crystal	space group	functional	ħω_p [eV]
trigonal Ca4YZn3C8	P31m	ML-r²SCAN	3.00
orthorhombic SrCaAg4	Imm2	ML-r²SCAN	4.80
rhombohedral ZrAl2Ge2	R-3m	ML-r²SCAN	4.56
cubic Al5PdCu4	F-43m	ML-r²SCAN	6.53
hexagonal La2CuAgSi2	P-6m2	ML-r²SCAN	1.85
tetragonal LaAg4ZnGa2	P4/mmm	ML-r²SCAN	5.30
YMg6Zn6	Immm	ML-r²SCAN	4.89
orthorhombic PrMn2In	Pmma	ML-r²SCAN	2.30
tetragonal Ti2Rh2Pd	P4/mbm	ML-r²SCAN	3.37
Hf5CuAu3	I4mm	ML-r²SCAN	3.43
tetragonal Ti4Ni15Sb	P4/mmm	ML-r²SCAN	1.88
orthorhombic CaCo2GeC	Cmcm	ML-r²SCAN	2.95
Ca2Zr3In12Ga2Ag	F-43m	ML-r²SCAN	2.99
NdGa	Cmcm	ML-r²SCAN	2.87
orthorhombic NbCo6Ga5	Cmmm	ML-r²SCAN	3.41
monoclinic TaMn2Pt8	C2/m	ML-r²SCAN	2.47